Surrogate-model predictions for real and hypothetical materials (not simulated directly):

We ran ML-r2SCAN+rVV10 and r2SCAN on KHoS2 [R-3m] and found that its total infrared intensity is 1399 km/mol. We ran ML-r²SCAN on Y28Ti3Zn7P8 [P4/mmm] and found that its absorption of a small sphere in water (400 to 700 nm) is 19.7 μm²/μm³. We ran ML-r²SCAN on TaVGa [I4mm] and found that its elastic constant (C11) is 239 GPa. When CrI2 [C2/m] is calculated with ML-r2SCAN+U+rVV10 and HSE06, the strongest infrared line's intensity is 123 km/mol. When PtCoIn6 [P4/mmm] is calculated with ML-r²SCAN, the permittivity at 633 nm (ε1) is -2.6. We ran ML-r²SCAN on Mg2Ga2Sn [P4/mbm] and found that its resistivity times mean free path is 9.4 ×10⁻¹⁶ Ω m². We ran ML-r²SCAN on La2OTeF2 [R-3m] and found that its electronic polarisability is 16.7 Å³ per formula unit. We ran ML-r²SCAN on CoOsO3 [Pnma] and found that its magnetisation is 0.001 T.